Calculated results with some random noise added

compound, system, functional, remark, result
rutile GeO2, "+3 state of mobile interstitial W, unpaired electrons: 1", approximate r2SCAN, -, long-range migration barrier (along [0 0 1]) 2.2 eV
anatase TiO2, first-neighbour pair formed by the O vacancy and substitutional Mg on the Ti site, approximate HSE06, Mg_Ti–v_O(+2) is lower with its parts further apart; the host may rearrange around Mg_Ti–v_O(+2), thermodynamic +2/0 level above the valence band 0.76 eV